Within ML-r2SCAN+rVV10 with HSE06 band edges, Fm-3m SnTe(110) on a Fm-3m NaBr(100) substrate is found to have a ΔEv (SnTe relative to NaBr) of 3.0 eV. An O vacancy (VO) in AgGeAsO5 (No. 15) was studied in ML-DD-RSH-CAM (remark: further charges may be stable), where its (0/-) level relative to the valence band maximum equals 2.8 eV. Within an ML model of the study of a defect (r2SCAN, against HSE06's band edges), Mn replacing Hf (MnHf) in HfO2 (hafnium(IV) oxide) (No. 62) (remark: further charges may be stable) is found to have a defect formation energy E_f (EF at midgap, most favorable chemical potentials) of 1.4 eV. Within ML-r2SCAN with HSE06's shift, Al21.8La16.3Hf1.6O60.3 glass (remark: a learned potential made the glass; this method failed a lab check) is found to have a predicted optical gap E_opt from Tauc extrapolation of 5.8 eV. Y4Ga6Se15 (Cm) was studied in ML-r²SCAN, where its shear modulus equals 17 GPa. Within ML-r2SCAN+U, the (1 0 0) MgCo2Al6O12 surface (No. 141) (from the bulk band edges) is found to have an ionisation energy of 5.5 eV. Ho2SnBr2 (No. 164) was studied in ML-r2SCAN+rVV10 (remark: 4f levels left out), where its predicted energy gap equals 0.0 eV. Within ML-GGA-PBEsol, Tm6Ni13Zn3 (No. 109) is found to have a bulk modulus B0 of 131 GPa. Hf–Y–O–N glass (31.7 at.% Hf, 7 at.% Y, 36.2 at.% O and 25.1 at.% N) was studied in ML-r2SCAN+rVV10 (remark: a learned potential made the glass), where its mass density equals 9.1 g/cm³. Within ML-r²SCAN, the (11-20) Nb4Rh surface (No. 166) is found to have a workfunction of 4.4 eV. N replacing O (NO) in ZrOF2 (zirconium oxydifluoride) (No. 29) was studied in ML-r2SCAN+rVV10 with HSE06 band edges (remark: further charges may be stable), where its (+/0) level relative to the valence band maximum equals 2.0 eV. Within ML-r2SCAN+rVV10, dilute substitutional Ir (IrP) in P (elemental phosphorus) (No. 64) is found to have a solution energy relative to the elemental solute of 1.1 eV. Within ML-r2SCAN+rVV10, SnLa4Y3Te8 (R-3m) is found to have a bare plasma frequency ωpl of 3.6 eV. the (10-13) CaAgAs surface (No. 186) was studied in ML-r2SCAN+rVV10, where its ionisation energy equals 3.4 eV. Y3Mg2GaNi4Rh2 (P4mm) was studied in ML-r2SCAN, quasi-harmonic to first order, where its direction-averaged linear expansion coefficient αL(300 K) computed with the r2SCAN functional equals 13 ×10⁻⁶ K⁻¹. Within ML-r²SCAN, RuSrZn11 (No. 12) is found to have a bare plasma frequency ωpl of 3.9 eV.